Calculated results with some random noise added

When Pt diffusing interstitially in 3C-SiC (F4̄3m) (charge state +2) is calculated with approximate DFT-HSE06, the migration barrier in all three dimensions is 1.66 eV.